Formula & Space group & Method & Predicted electronic band gap [eV] \\
\hline
tetragonal Tl2AuCl4 & P4/mmm & ML-DFT-HSE06 & 1.48 \\